Surrogate-model predictions for known or invented materials

Crystal, Symmetry, System, Functional, Remark, Result
Ta(110) on top of wolframite-structured InTaO4(010), -, -, ML-r2SCAN+rVV10 with HSE06 band edges, -, Φ_Bn 1.1 eV
Ho2ZrGe6Se8S5, Pnma, -, ML-HSE, -, clamped-ion dielectric permittivity ε(∞) 8
C7H5N5, P2_1/m, -, ML-r2SCAN+rVV10, -, effective mass of electrons 5 m0
Li2Ba2PuS4, C2/m, -, ML-r²SCAN, -, predicted energy band gap 0.1 eV
Be in Pt at 550 K, -, -, ML-r²SCAN, -, grain boundary segregation free energy -0.4 eV
Ca5In2As6, Pbam, -, ML-HSE, -, predicted energy band gap 0.8 eV
silver iodate, Pbca, -, ML-r2SCAN+rVV10, -, ΔH_f -0.3 eV atom⁻¹
KTaO3/SrSnO3 on a (001) PrScO3 substrate, -, -, an ML model of a dielectric-dependent hybrid + SOC, this method failed a lab check, VBM of the first layer relative to the second layer 0.5 eV
amorphous Se62Sn24Ga14 oxide, -, -, ML-r2SCAN+rVV10, a learned potential made the glass, mass density (ρ) 4.6 g/cc
TiTaS4, Cmmm, -, ML-PBEsol+U, without LO-TO splitting, highest phonon wavenumber at q = 0 (without LO–TO splitting) 392 cm^-1
"Al2O3/crystalline Tc3La interface, with 7 interfacial O atoms per nm²", -, -, ML-r²SCAN, a learned potential made the glass; this method failed a lab check, gate electrode EWF 3.6 eV
Ba6SnNb4O18, R-3m, temperature: 300 K, ML-r²SCAN, -, isotopically pure κ_ph 3.1 W/(m·K)
α-Ga2O3(0001) contacted by ScP, -, -, ML-r²SCAN, -, interfacial energy -2.6 J/m²
strontium molybdate, C2/m, Li atom occupying a Sr lattice site (Li_Sr), ML-HSE, further charges may be stable, ε(0/-1) − E_v 1.2 eV
Al21B16Pb3, Cm, "B migration by the interstitial mechanism, path: the easiest", ML-r2SCAN on a learned potential's paths, -, migration energy ΔE_m 0.9 eV
amorphous Ge16As9Se75, -, -, ML-HSE, a learned potential made the glass, predicted energy gap excluding band tails 2.4 eV
LaTa3C4, I4/mmm, "neutral C monovacancy (V_C), at the C-rich extreme", ML-r²SCAN, -, E_form 0.2 eV
sodium metavanadate, C2/c, -, ML-HSE, -, predicted energy band gap 4.8 eV
Sr0.5Pb0.5HfO3/AgNbO3 on KTaO3(001), -, -, an ML model of a dielectric-dependent hybrid + SOC, this method failed a lab check, CBM of the second layer relative to the first layer -1.7 eV
"SiO2/HfO2 (amorphous, oxide dipole layer with Ho/Zr = 50/50)", -, -, ML-r²SCAN, a learned potential made the glass; this method failed a lab check; the HfO2 is largely crystalline, ΔVt -0.21 V
GaSb(001) contacted by Fe5Si3, -, -, ML-r2SCAN with HSE06 band edges, this method failed a lab check, Φ_Bn 0.4 eV
Li4MnNb2WO12, P1, -, ML-r²SCAN, without LO-TO splitting, highest phonon wavenumber at q = 0 (without LO–TO splitting) 911 cm^-1
Hf16P7C8O, Fm-3m, -, ML-r²SCAN, -, unscreened plasma frequency ω_p from the r²SCAN functional 3.6 eV
Sr5Cu3Si12Ir6Au3, R-3m, -, ML-r²SCAN, -, predicted energy band gap 0.0 eV
La3AlSb, P6_3/mmc, -, ML-r2SCAN+rVV10, -, plasma frequency 2.2 eV
Mg5ZnO6, C2/m, "(001) surface plane, from the bulk band edges", ML-r²SCAN, -, VBM depth below vacuum 5.3 eV
Ca2ScSbO6, C2/m, -, ML-r²SCAN, without LO-TO splitting, highest phonon wavenumber at q = 0 (without LO–TO splitting) 759 cm^-1
1L-phosphorene contacted by As(01-12), -, -, ML-r2SCAN+rVV10, -, W_ad (unrelaxed) 0.4 J/m²
amorphous As5Ge24S71, -, -, ML-r2SCAN+D3, a learned potential made the glass, form. energy -0.2 eV atom⁻¹
LaYRu6B4, Pmmm, -, ML-r²SCAN, -, predicted energy band gap 0.0 eV
vanadium(III) oxyfluoride, I4/m, -, ML-r2SCAN+U, without LO-TO splitting, highest phonon wavenumber at q = 0 (without LO–TO splitting) 689 cm^-1
β-Ga2O3/β-Al0.25Ga1.75O3 on a (010) β-In0.25Ga1.75O3 substrate, -, -, an ML model of a dielectric-dependent hybrid + SOC, this method failed a lab check, VBM of the first layer relative to the second layer 0.0 eV